Neural-network predictions for materials that may not exist (not calculations):

formula & symmetry & case & functional & remark & result \\
\hline
TaMn on amorphous ZrO2 & - & - & ML-DFT (r2SCAN) & a learned potential made the glass; this method failed a lab check & effective work function 4.0 eV \\
FeCoNi & P4/mmm & (100) surface & ML-DFT (r2SCAN) & - & work function 4.3 eV \\
Co$_{8}$FeZn$_{2}$Ta & F$\bar{4}$3m, cubic & (111) surface plane & ML-RPBE & - & adsorption energy of O by RPBE -0.8 eV \\
Ga$_{3}$SiCN$_{3}$ & Pmn2$_{1}$, orthorhombic & - & ML-hybrid DFT (HSE06) & - & electronic permittivity 5.4 \\
amorphous Si46La41Al13 oxide & - & - & ML-r2SCAN+rVV10 & a learned potential made the glass & density 4.3 g/cm³ \\
CdS & Fm$\bar{3}$m, cubic & Cl-for-S substitution & ML-hybrid DFT (HSE06) & further charges may be stable & transition level above valence band (0/-1) 1.7 eV \\
Au3Zn on Ga2AsSb(001) & - & - & ML-DFT (r2SCAN) & - & interface energy 0.4 J/m² \\
Mn9Zn9As4P8O48 & Pnc2 & - & ML-r2SCAN+U+rVV10 & - & estimated band gap 1.6 eV \\
monolayer HfSe$_{2}$/Cd (0001) & - & - & ML-r2SCAN+rVV10 & - & unrelaxed work of separation 0.5 J/m² \\
WTiO$_{5}$ & P2$_{1}$, monoclinic & (101) surface plane, from the bulk band edges & ML-hybrid DFT (HSE06) & - & ionization energy 9.3 eV \\
amorphous Li$_{2}$O-doped SiO$_{2}$ (5.8 mol% Li$_{2}$O) & - & - & ML-r2SCAN+rVV10 & a learned potential made the glass & formation energy -2.9 eV/atom \\
Nb6Cu3W2O24 & R-3m & - & ML-r2SCANh & - & formation energy -2.4 eV per atom \\
cubic VH$_{2}$ (111)/monoclinic PbTi$_{3}$O$_{7}$ (001) stack & - & - & ML-r2SCAN+rVV10 & this method failed a lab check & work of separation 1.0 J/m² \\
a-SiO$_{2}$-Ta$_{2}$O$_{5}$-PbO (19 mol% Ta$_{2}$O$_{5}$ and 19 mol% PbO, balance SiO$_{2}$) & - & - & ML-r2SCAN with HSE06's shift & a learned potential made the glass; this method failed a lab check & estimated Tauc gap 4.9 eV \\
Fe$_{4}$Ba$_{3}$O$_{9}$ & P$\bar{1}$, triclinic & - & ML-PBE0 & - & static dielectric constant 15 \\
monolayer PtS$_{2}$/Ti$_{2}$CCl$_{2}$ & - & - & ML-r2SCAN+rVV10 with HSE06 band edges & this method failed a lab check & electron barrier 0.5 eV \\
amorphous Si$_{0.6}$Pr$_{0.4}$O$_{2.5}$/GaN interface & - & - & ML-r2SCAN with hybrid band edges & a learned potential made the glass; this method failed a lab check; 4f levels left out & electron barrier 3.1 eV \\
CaSn3 on BAs(001) & - & - & ML-r2SCAN with HSE06 band edges & this method failed a lab check & electron barrier 1.2 eV \\
Os$_{2}$CrTi$_{3}$ & Cmmm, orthorhombic & (010) surface plane & ML-DFT (r2SCAN) & - & adsorption energy of OH by r2SCAN -2.2 eV \\
InCoTaLi & F$\bar{4}$3m, cubic & - & ML-r2SCAN+rVV10 & - & shear modulus 86 GPa \\
KB4O6 & R-3 & - & ML-hybrid DFT (HSE06) & - & electronic permittivity 2.4 \\
InScO$_{3}$ & P6$_{3}$/mmc, hexagonal & - & ML-HSE06, on the structure from r2SCAN & - & electronic permittivity in HSE06 4.0 \\
amorphous GeO$_{2}$-doped MgO (10 mol% GeO$_{2}$) & - & - & ML-r2SCAN with HSE06's shift & a learned potential made the glass; this method failed a lab check & estimated Tauc gap 4.1 eV \\
Ga$_{5}$Na$_{7}$ & C2/m, monoclinic & (111) surface plane & ML-r2SCAN+rVV10 & - & work function 2.5 eV \\